Estimates for ideal, clean interfaces

YGa₂(101̄1)/GaAs(110) junction | ML-estimated r2SCAN+rVV10 (remark: this method failed a lab check: work of separation) | work of separation 1.52 J/m²
P3121 IrGe4(0001) on P6/mmm YSi2(10-11) | ML-estimated r2SCAN+rVV10 | work of separation 2.01 J/m²
LuRh₂(111)/SrPd₅(0001) junction | ML-estimated r2SCAN+rVV10 | work of separation 4.68 J/m²
Pd₃B(010)/Ti₃Ge(101) junction | ML-estimated r2SCAN+rVV10 | work of separation 3.94 J/m²
P63/mmc Ta2GaC(0001) on P6/mmm MgB2(10-10) | ML-estimated r2SCAN+rVV10 | work of separation 5.68 J/m²
P4/nmm TaMoN(001) on C2/m CuAl(001) | ML-estimated r2SCAN+rVV10 | work of separation 1.74 J/m²
I41/a SrMoO4(101) on I4/mmm Ca4As2O(101) | ML-estimated r2SCAN+rVV10 | work of separation 0.8 J/m²
P312 SrGeTeO6(11-20) on C2/c SrAl4O7(100) | ML-estimated r2SCAN+rVV10 | work of separation 1.59 J/m²
Nb₄O₅(100)/TiNiSn(110) junction | ML-estimated r2SCAN+rVV10 (remark: this method failed a lab check: work of separation) | work of separation 3.02 J/m²
SrGa₄(101)/Ca₂SnO₄(010) junction | ML-estimated r2SCAN+rVV10 (remark: this method failed a lab check: work of separation) | work of separation 2.04 J/m²
GaN(101̄0)–Pb(001) interface | ML-estimated r2SCAN+rVV10 (remark: this method failed its lab check) | work of separation 0.91 J/m²
TaS₃(102̄)/ZrH₂(101) junction | ML-estimated r2SCAN+rVV10 | work of separation 1.16 J/m²
Cmcm TaB(111) on Cmcm ScGe2(010) | ML-estimated r2SCAN+rVV10 | work of separation 3.38 J/m²
Ti₄O₅(101)/Ta₃N₅(001) junction | ML-estimated r2SCAN+rVV10 (remark: this method failed a lab check: work of separation) | work of separation 3.19 J/m²
P-6m2 MoC(10-10) on C2/m AlNbO4(001) | ML-estimated r2SCAN+rVV10 (remark: this method failed a lab check: work of separation) | work of separation 0.77 J/m²
I4/mmm In(101) on R-3 ZnSnF6(01-12) | ML-estimated r2SCAN+rVV10 (remark: this method failed a lab check: work of separation) | work of separation 0.43 J/m²
Ag(111)/GaAs(110) junction | ML-estimated r2SCAN+rVV10 (remark: this method failed a lab check: work of separation) | work of separation 1.13 J/m²
I4/m Nb5Se4(110) on I-42d AgAlSe2(110) | ML-estimated r2SCAN+rVV10 (remark: this method failed a lab check: work of separation) | work of separation 0.66 J/m²
CrB₄(001)/TbMg(111) junction | ML-estimated r2SCAN+rVV10 | work of separation 3.33 J/m²
Ni₂B(110)/ZrTe₃(101̄) junction | ML-estimated r2SCAN+rVV10 | work of separation 2.34 J/m²
Al(100)/PtSb(101̄0) junction | ML-estimated r2SCAN+rVV10 | work of separation 1.53 J/m²
PbS(100)/AgIn₅Se₈(001) junction | ML-estimated r2SCAN+rVV10 | work of separation 0.43 J/m²
Cmcm YGe(111) on F-43m BAs(110) | ML-estimated r2SCAN+rVV10 (remark: this method failed a lab check: work of separation) | work of separation 2.06 J/m²
LaGa₂(0001)/FePt(101) junction | ML-estimated r2SCAN+rVV10 | work of separation 3 J/m²
PtCoO₂(0001)/ScNi₂(111) junction | ML-estimated r2SCAN+rVV10 | work of separation 6.46 J/m²
RbIO₃(112̄0)/CuAlS₂(110) junction | ML-estimated r2SCAN+rVV10 | work of separation 0.86 J/m²
Cmcm ScGe(111) on Fd-3m Si(111) | ML-estimated r2SCAN+rVV10 (remark: this method failed a lab check: work of separation) | work of separation 2.31 J/m²
NdSb(100)/ScAl₃(100) junction | ML-estimated r2SCAN+rVV10 | work of separation 1.32 J/m²
BaZnOS(110)/CdSnAs₂(101) junction | ML-estimated r2SCAN+rVV10 | work of separation 0.92 J/m²
CaAg(001)/SiO₂(100) [P4₁2₁2] junction | ML-estimated r2SCAN+rVV10 (remark: this method failed a lab check: work of separation) | work of separation 2.63 J/m²
P6/mmm YSi2(10-10) on P4/mbm Ta3B2(100) | ML-estimated r2SCAN+rVV10 | work of separation 3.43 J/m²
PtSn₂(110)/Ti₂AlN(0001) junction | ML-estimated r2SCAN+rVV10 | work of separation 3.27 J/m²